Estimated by a model fitted to DFT

According to ML-r2SCAN, interstitially diffusing Te carrying total charge -2 in HfO2 [P21/c] (monoclinic) has a kinetic barrier to long-range diffusion of 1.89 eV.